Machine-learning estimates, not calculations

ML-estimated hybrid DFT (HSE06) run on monoclinic HfO2 (P21/c), interstitial C next to interstitial vanadium (V, which isn't a vacancy) (remark: shallow levels aren't counted) finished: charge-state transition level (7+/6+) referenced to the VBM = 1.83 eV
surrogate hybrid DFT (HSE06) run on beta-Si₃N₄, Fe incorporated on the Si sublattice adjacent to C incorporated on the N sublattice (FeSi–CN) (remark: shallow levels aren't counted) finished: charge-state transition level (0/-) referenced to the VBM = 1.81 eV
ML-estimated hybrid DFT (HSE06) run on wurtzite GaN (P63mc), Si on Ga's site next to Ti on Ga's site (remark: shallow levels aren't counted) finished: charge-state transition level (2+/+) referenced to the VBM = 2.35 eV
ML-predicted hybrid DFT (HSE06) run on alpha-Al2O3 (R-3c), Be on Al's site next to interstitial vanadium (V, which isn't a vacancy) (remark: shallow levels aren't counted) finished: charge-state transition level (-/2-) referenced to the VBM = 7.72 eV
surrogate hybrid DFT (HSE06) run on zinc-blende GaAs (F-43m), Sr on Ga's site next to Zn on Ga's site (remark: shallow levels aren't counted) finished: charge-state transition level (0/-) referenced to the VBM = 0.27 eV
surrogate hybrid DFT (HSE06) run on rutile GeO₂, Mg incorporated on the Ge sublattice adjacent to Li incorporated on the Ge sublattice (MgGe–LiGe) (remark: shallow levels aren't counted) finished: charge-state transition level (-/2-) referenced to the VBM = 1.55 eV
estimated hybrid DFT (HSE06) run on MgO, Sb incorporated on the Mg sublattice adjacent to F incorporated on the O sublattice (SbMg–FO) (remark: shallow levels aren't counted) finished: charge-state transition level (3+/2+) referenced to the VBM = 2.25 eV
estimated hybrid DFT (HSE06) run on monoclinic Ga₂O₃, O interstitial adjacent to S incorporated on the O sublattice (Oᵢ–S_O) (remark: shallow levels aren't counted) finished: charge-state transition level (0/2-) referenced to the VBM = 3.34 eV